Estimates, from a fitted model

Columns: ML-estimated Debye temperature [K]; ML-estimated volume per atom [Å³ per atom]; ML-estimated thermal conductivity k [W/(m K)]; ML-estimated Hill shear modulus [gigapascals]; ML-estimated melting point [kelvin]
Fe$_{2}$SnRh, 309 14.31 26 59 1500
Fe$_{2}$W$_{4}$ClO$_{12}$, 331 13.70 3.0 42.6 1400
Li$_{3}$DyAl$_{3}$In$_{3}$S$_{12}$, 289 21.8 1.5 22.2 1300
Pd$_{0.7}$As$_{0.3}$, 202 15.22 10 23.6 1200
Co$_{3}$In$_{0.9}$Ga$_{0.1}$, 294 13.05 16 47.9 1300
Ni$_{0.782}$Nb$_{0.068}$V$_{2}$Se$_{4}$, 269 17.98 2.4 37.7 1300
SrPb$_{4}$, 122 31.1 16 13.9 820
Au0.25Ge0.75, 220 19.60 19 27.9 690